InAs0.9375Sb0.0625/In0.5Al0.4375Ga0.0625As on GaP0.5Sb0.5(001)
functional: ML-HSE06 + SOC
remark: this method failed a lab check
VBM of InAs0.9375Sb0.0625 relative to In0.5Al0.4375Ga0.0625As: 0.51 eV

monoclinic Cs2HgSiTe3Se (Cm)
functional: ML-r2SCAN+rVV10
remark: without LO-TO splitting
highest phonon wavenumber at q = 0 (without LO–TO splitting): 417 cm⁻¹

film of Re3Ta on amorphous ZrO2
functional: ML-r2SCAN
remark: a learned potential made the glass
unrelaxed Wad: 3.35 J/m^2

tetragonal KRb2Ni2F7 (I4/mmm)
functional: ML-r2SCAN+U
effective mass of a hole (m*h): 15.7 m_e

amorphous Dy2O3 deposited on monolayer WS2
functional: ML-r2SCAN with hybrid band edges
remark: a learned potential made the glass; this method failed a lab check; 4f levels left out
conduction band offset (Dy2O3 relative to WS2): 2.91 eV

monoclinic Sc2Ir3Ga9 (C2/c)
functional: ML-r2SCAN, quasi-harmonic to first order
mean linear thermal expansion coefficient at 300 K from r2SCAN: 10.4 ppm/°C

largely disordered TaHf on amorphous ZrO2
functional: ML-r2SCAN
remark: a learned potential made the glass; this method failed a lab check
effective work function (EWF): 3.65 eV

amorphous Al30As8S62
functional: ML-r2SCAN
remark: a learned potential made the glass
ε(0): 8.5

monoclinic Y2ZnMnO6 (P21/c)
functional: ML-HSE06
predicted bandgap: 3.67 eV

cubic strontium yttrium oxide (SrY2O4) (Fd-3m)
functional: ML-PBE0
static dielectric constant κ: 12.7

hexagonal ordered LaSb0.8P0.2 (P63/mmc)
functional: ML-HSE06
predicted bandgap: 0.00 eV

monoclinic Ca6Ag2N (P21/c)
functional: ML-r2SCAN
predicted bandgap: 0.00 eV

cubic BaSrNdVO6 (Fm-3m)
functional: ML-r2SCAN
electronic dielectric permittivity εel (r2SCAN meta-GGA): 5.35

tetragonal Ta2Pt3Zn (P4/mmm), (001) surface
functional: ML-r2SCAN
vacuum work function: 4.13 eV

ZnSe(001)–YNi3 interface
functional: ML-r2SCAN with HSE06 band edges
remark: this method failed a lab check
electron barrier height: 0.52 eV

cubic cesium hexabromoselenate (Cs2SeBr6) (Fm-3m), (110) surface
functional: ML-r2SCAN
surface energy: 0.12 J/m^2

Cs2NaHf2AgS6 (P-31c)
functional: ML-r2SCAN
effective mass of electrons: 0.83 m_e

amorphous Sc0.44B0.3Te0.26O1.63
functional: ML-r2SCAN+rVV10
remark: a learned potential made the glass
energy of formation: -2.63 eV/atom

tetragonal La2YScAl4Ru2 (P4/mmm)
functional: ML-r2SCAN
compression modulus: 79 GPa

amorphous Pd54Ta46 oxynitride with 11% N
functional: ML-r2SCAN+rVV10
remark: a learned potential made the glass
energy of formation: -2.04 eV/atom

orthorhombic Gd4Mg3Te2Ir2 (Pnma)
functional: ML-r2SCAN
modulus of rigidity (G): 31.4 GPa

orthorhombic Sr3Ga4O9 (Cmm2)
functional: ML-r2SCAN
remark: without LO-TO splitting
highest phonon wavenumber at q = 0 (without LO–TO splitting): 777 cm⁻¹

Zr(0001) on Nb-ended Nb2AlC(0001) (211 MAX structure)
functional: ML-r2SCAN+rVV10
remark: this method failed a lab check
ideal work of separation (W_sep): 4.27 J/m^2

film of crystalline Mo3WN4 on amorphous ZrO2
functional: ML-r2SCAN
remark: a learned potential made the glass; this method failed a lab check
effective work function (EWF): 3.99 eV